| Compound | Space group | Method | Hole effective mass in the ab plane [m_0] |
|---|---|---|---|
| rhombohedral FrBe2MoF8 | R-3, No. 148 | ML-r2SCAN+U | 24.2 |
| tetragonal Na2SrSiTe4 | I-42m, No. 121 | ML-r2SCAN+rVV10 | 0.60 |
| tetragonal In2SiTe | I-42d, No. 122 | ML-r2SCAN+rVV10 | 0.45 |
| tetragonal CsRbTl2Cl8 | I-4, No. 82 | ML-r2SCAN+rVV10 | 9.4 |
| tetragonal Si2Al2O7 | I41/a, No. 88 | ML-r2SCAN+U | 6.7 |
| trigonal YFeN2 | P3121, No. 152 | ML-r2SCAN meta-GGA | 4.5 |
| Sr3Lu2S2O12 | R3m | ML-r2SCAN+U | 2.97 |
| trigonal CuFe5(AsO4)6 | P-3, No. 147 | ML-r2SCAN+U | 9.4 |
| trigonal Pb3Ga3Ge2TaO14 | P321, No. 150 | ML-r2SCAN meta-GGA | 3.10 |
| trigonal RbLiHfH6 | P312, No. 149 | ML-r2SCAN+rVV10 | 1.67 |
| BiSnTaS6 | P-31c | ML-r2SCAN+U | 0.83 |
| tetragonal NaNdMo2O8 | I-4, No. 82 | ML-r2SCAN meta-GGA | 2.41 |
| CoPAsO6 | P-31c | ML-r2SCAN+U | 9.7 |
| tetragonal Mg2CdMnO4 | I-42m, No. 121 | ML-r2SCAN+U | 4.2 |
| hexagonal ordered Rb2.5Li0.5As | P63/mmc, No. 194 | ML-r2SCAN+rVV10 | 3.03 |
| NLi4ClO4 | I41/a | ML-r2SCAN+rVV10 | 10.5 |
| rhombohedral CdSe | R-3m, No. 166 | ML-r2SCAN+rVV10 | 1.17 |
| hexagonal Hg2NCl | P63/mmc, No. 194 | ML-r2SCAN+rVV10 | 1.14 |
| rhombohedral TlNaCa2Cl6 | R3, No. 146 | ML-r2SCAN+rVV10 | 5.7 |
| tetragonal NaCdVO4 | I-4, No. 82 | ML-r2SCAN meta-GGA | 5.5 |
| tetragonal FrNaCdS2 | I-4m2, No. 119 | ML-r2SCAN+rVV10 | 1.87 |
| tetragonal SrAl2Br8 | I41/acd, No. 142 | ML-r2SCAN+rVV10 | 5.8 |
| rhombohedral Rb2MnU3Se11 | R-3c, No. 167 | ML-r2SCAN+U | 2.80 |
| tetragonal CrSnSO6 | P42nm, No. 102 | ML-r2SCAN+U | 6.6 |
| rhombohedral TiNb(PO4)3 | R3c, No. 161 | ML-r2SCAN meta-GGA | 5.3 |
| EuVO4 | I41/a | ML-r2SCAN meta-GGA | 4.5 |
| rhombohedral Ge3Al2SeS5 | R3, No. 146 | ML-r2SCAN meta-GGA | 1.63 |
| rhombohedral RbFrMgF4 | R32, No. 155 | ML-r2SCAN meta-GGA | 8.7 |
| tetragonal AgInSiTe4 | I-4, No. 82 | ML-r2SCAN meta-GGA | 0.55 |
| chalcopyrite ZnSiSb2 | - | ML-r2SCAN+rVV10 | 0.261 |
| KTlCaBr6 | P312 | ML-r2SCAN+rVV10 | 5.7 |
| trigonal Na2IrAlH6 | P-3m1, No. 164 | ML-r2SCAN meta-GGA | 2.21 |